A fitted model's guesses for possibly hypothetical materials (not first-principles results):

[ML-DFT-r2SCAN] cubic Ta₃DyC (space group Pm3̄m, cubic): volume-normalized absorption cross section of a small nanosphere in water (700–1350 nm) = 5.71 μm²/μm³
[ML-DFT-r2SCAN] cubic Fe₇Zr (space group Im3̄m, cubic): ratio of bulk to shear moduli (K/G) = 3.19
[ML-r2SCAN+U] Fr2KFeF6 (space group Fm-3m), (111) surface: filled surface-state position with respect to the VB maximum = 0.182 eV
[ML-r2SCAN+U shifted to the HSE06 gap] triclinic YMn₄O₁₀B₃ (space group P1, triclinic): RI (long-wavelength limit) = 1.83